Surrogate-model predictions for materials that may not exist (not calculations).

| Formula | Functional | Remark | Interfacial work of separation [J/m^2] |
|---|---|---|---|
| Pm-3m ZrRh3(100) on P63mc AlN(10-10) | ML-r2SCAN+rVV10 | this method failed a lab check | 3.0 |
| D0a Cu3Al(100)/cubic TbHg(111) interface | ML-r2SCAN+rVV10 | this method failed a lab check | 2.4 |
| rhombohedral ZnSnF6(01-12)/cubic CoSi(100) interface | ML-r2SCAN+rVV10 | this method failed a lab check | 0.7 |
| α-Li2O(111)/tetragonal Ba2CaWO6(101) interface | ML-r2SCAN+rVV10 | this method failed a lab check | 1.0 |
| Fd-3m ZnRh2O4(100) on Fm-3m TiC(100) | ML-r2SCAN+rVV10 | this method failed a lab check | 2.9 |
| Im-3m Ir3Ge7(100) on Pm-3m TbHg(110) | ML-r2SCAN+rVV10 | this method failed a lab check | 2.6 |
| marcasite-type NiSb2(101)/tetragonal MoO2(100) interface | ML-r2SCAN+rVV10 | this method failed a lab check | 0.6 |
| cubic spinel ZnAl2S4(110)/cubic Si(111) interface | ML-r2SCAN+rVV10 | this method failed a lab check | 1.3 |
| cubic SrSe(100)/orthorhombic Na3AgO2(110) interface | ML-r2SCAN+rVV10 | this method failed a lab check | 0.7 |
| Pm-3n Nb3Au(100) on Cm ScAl3N4(010) [wurtzite (11-20)] | ML-r2SCAN+rVV10 | this method failed a lab check | 2.8 |
| tetragonal WSi2(001)/cubic BaSnO3(110) interface, fit 2 | ML-r2SCAN+rVV10 | this method failed a lab check | 2.4 |
| R-3m RbHoS2(10-14) on R-3m Sr3V2O8(01-12) | ML-r2SCAN+rVV10 | this method failed a lab check | 0.8 |
| R-3m RbLuSe2(10-11) on P21/c TaON(100) | ML-r2SCAN+rVV10 | this method failed a lab check | 0.6 |
| Pm-3m MgAu(100) on Cmcm Pd3S(110) | ML-r2SCAN+rVV10 | this method failed a lab check | 2.9 |
| R-3m Al4C3(0001) on Fm-3m SrS(100), fit 2 | ML-r2SCAN+rVV10 | this method failed a lab check | 0.5 |
| MgCu2-type HfMo2(111)/SiO2(101) (I-42d) interface | ML-r2SCAN+rVV10 | this method failed a lab check | 3.3 |
| monoclinic Te2O5(001)/cubic GaAs(111)A interface, fit 3 | ML-r2SCAN+rVV10 | this method failed a lab check | 1.2 |
| cubic LaB6(111)/hexagonal InGaO3(10-12) interface | ML-r2SCAN+rVV10 | this method failed a lab check | 1.7 |
| cubic GaP(110)/tetragonal CuInSe2(103) interface, fit 2 | ML-r2SCAN+rVV10 | this method failed a lab check | 1.1 |
| tetragonal CuAlS2(110)/rhombohedral BiAlO3(11-20) interface | ML-r2SCAN+rVV10 | this method failed a lab check | 1.8 |
| hexagonal MoC(11-20)/tetragonal Ba4Sb2O(001) interface | ML-r2SCAN+rVV10 | this method failed a lab check | 1.4 |
| F-43m CuI(100) on Pm-3n V3Sb(110) | ML-r2SCAN+rVV10 | this method failed a lab check | 2.8 |
| cubic Mg2Sn(110)/hexagonal WC(10-10) interface, fit 2 | ML-r2SCAN+rVV10 | this method failed a lab check | 2.2 |
| hexagonal HfB2(11-20)/cubic Ge(100) interface | ML-r2SCAN+rVV10 | this method failed a lab check | 2.7 |